Surrogate-model predictions

With ML-HSE06, we obtain for an extra, interstitial manganese atom beside a hydrogen atom at an interstitial site in bixbyite In2O3 in Ia-3 (remark: shallow levels aren't counted) a thermodynamic +4/+3 level above the valence band of 0.94 eV.
Calculations on Nb on the In sublattice and a single P vacancy on neighbouring sites in zinc-blende InP with surrogate HSE06 (remark: shallow levels aren't counted) yield a +1/0 level relative to the VBM of 1.03 eV.
Calculations on a Fe atom occupying a Hf site paired with interstitial N in monoclinic HfO2 with ML-HSE06 (remark: shallow levels aren't counted) yield a ε(+2/+1) referenced to the valence band edge of 1.08 eV.
With ML-estimated HSE06, we obtain for the Ca_Si-S_Si complex in silicon (remark: shallow levels aren't counted) a +1/0 thermodynamic level (from VBM) of 0.26 eV.
Calculations on the Ta_Hf substitutional defect directly beside a single Sn atom replacing Hf in zircon-type HfSiO4 with ML-HSE06 (remark: shallow levels aren't counted) yield a position of the -2/-3 level above the VBM of 6.37 eV.
Calculations on a single Zn atom replacing Si directly beside one Re atom in place of a host Si atom in low quartz (SiO2) with estimated HSE06 (remark: shallow levels aren't counted) yield a ε(-1/-2) above the valence band maximum of 6.22 eV.
With estimated HSE06, we obtain for a nearest-neighbor pair of a Mg_Ga substitution and an Ag_Ga substitution in zinc-blende GaAs in F-43m (remark: shallow levels aren't counted) a transition level above valence band (-2/-3) of 0.94 eV.
With ML-HSE06, we obtain for a F_Ge substitution paired with a H_Si substitution in SiGe, ordered as zinc blende (the real alloy is random) (remark: shallow levels aren't counted) a ε(+1/0) − E_V of 0.02 eV.